Machine-learning estimates, not calculations

{"compound": "TiAlN2 (001) [rock salt (100)] deposited on Ba4As2O (001)", "method": "ML-predicted r2SCAN+rVV10", "remark": "this method failed a lab check: work of separation", "work of separation [J/m²]": 0.8}